Machine-learning estimates, not calculations

Task: estimate the ML-predicted r2SCAN+rVV10 result for the PbI₂ (0001) [4H polytype]/CsCuO (110) interface.
Answer: work of interfacial separation 0.2 J/m^2

Q: What does ML-predicted r2SCAN+rVV10 give for the CaWO₄ (001)/cubic ZrO₂ (110) interface?
A: The work of interfacial separation is 1.13 J/m^2.